Y2Au contact on AlSb(001); ML-r²SCAN; interfacial energy per unit area (γ_int) -0.54 J/m^2
MgPd contact on AlGaN2(0001); ML-r²SCAN; interfacial energy per unit area (γ_int) 1.49 J/m^2
ZrAl3 contact on CdS(10-10); ML-r²SCAN; interfacial energy per unit area (γ_int) 0.48 J/m^2
Pt5Ga3 on AlSb(110); ML-r²SCAN; interfacial energy per unit area (γ_int) -0.23 J/m^2
Mg3La contact on 3C-SiC(100); ML-r²SCAN; interfacial energy per unit area (γ_int) 1.46 J/m^2
Ta2Se on BeTe(110); ML-r²SCAN; interfacial energy per unit area (γ_int) 0.20 J/m^2
VNi2Ga on CdTe(001); ML-r²SCAN; interfacial energy per unit area (γ_int) 0.83 J/m^2
ZrGe2 on InAlAs2(110); ML-r²SCAN; interfacial energy per unit area (γ_int) 0.58 J/m^2
Fe3Si contact on Ga2AsSb(001); ML-r²SCAN; interfacial energy per unit area (γ_int) 2.00 J/m^2
TiSb2 contact on AlGaN2(0001); ML-r²SCAN; interfacial energy per unit area (γ_int) 0.72 J/m^2
YPt2 on 3C-SiC(001); ML-r²SCAN; interfacial energy per unit area (γ_int) 1.11 J/m^2
ScIn3 contact on CdSe(0001); ML-r²SCAN; interfacial energy per unit area (γ_int) -0.50 J/m^2
FeNi3 contact on 4H-SiC(000-1); ML-r²SCAN; interfacial energy per unit area (γ_int) 1.92 J/m^2
Ca5Sb3 contact on Si(100); ML-r²SCAN; interfacial energy per unit area (γ_int) 0.48 J/m^2
OsO2 contact on GaN(0001); ML-r²SCAN; interfacial energy per unit area (γ_int) -1.28 J/m^2
V2B3 on CdSe(10-10); ML-r²SCAN; interfacial energy per unit area (γ_int) 1.88 J/m^2